# A fitted model's guesses for real and hypothetical materials (not first-principles results)

amorphous Ge$_{0.56}$Ti$_{0.21}$La$_{0.13}$Y$_{0.1}$O$_{1.89}$
functional: an ML model of a learned potential
mass per unit volume: 4.3 g/cc

trigonal GeO$_2$ (P3$_1$21), nitrogen incorporated on the oxygen sublattice
functional: ML-PBE0
remark: further charges may be stable
trap level E$_t$ − E$_v$ (+1/0): 1.8 eV

orthorhombic calcium thorium telluride Ca$_2$ThTe$_4$ (Cmmm)
functional: ML-r²SCAN
hole eff. mass: 0.8 m₀

amorphous Fe$_{0.51}$Co$_{0.3}$P$_{0.19}$
functional: ML-r²SCAN
remark: a learned potential made the glass; the modulus is about 15% above a fully relaxed glass's
Young's modulus: 155 GPa

monoclinic calcium tantalum nitride Ca$_2$TaN$_3$ (C2/c), oxygen incorporated on the nitrogen sublattice
functional: ML-r2SCAN with HSE06 band edges
remark: further charges may be stable
trap level E$_t$ − E$_v$ (+1/0): 2.7 eV

orthorhombic scandium tantalum oxide ScTaO$_4$ (Pnc2), scandium-on-tantalum antisite defect
functional: ML-HSE
remark: further charges may be stable
trap level E$_t$ − E$_v$ (0/-1): 1.0 eV

Co2Si-type Ni$_2$Ge(001)/trigonal SiO$_2$(01-11)
functional: ML-r2SCAN+rVV10
remark: this method failed a lab check
interfacial work of separation: 1.4 J m-2

triclinic C$_{15}$H$_{12}$BrNTe$_2$Se (P-1)
functional: ML-r2SCAN+rVV10
hole eff. mass: 5 m₀